These calculated values have been blurred a little, so none is exact

Formula & Symmetry & Case & Functional & Equilibrium binding energy at mid-gap [eV] \\
\hline
monoclinic HfO2 & P21/c & F_O-Sc_Hf pair & approximate HSE06 & 0.39 \\